Machine-learning estimates for materials that may not exist (not simulated directly):

* amorphous La47Ta28Si19Hf6 oxide: ML-r2SCAN with HSE06's shift (remark: a learned potential made the glass; this method failed a lab check) predicted Tauc gap energy E_T 5.27 eV
* Nb0.65La0.15Ga0.13Al0.07O2.15 glass: ML-r2SCAN with HSE06's shift (remark: a learned potential made the glass; this method failed a lab check) predicted Tauc gap energy E_T 4.33 eV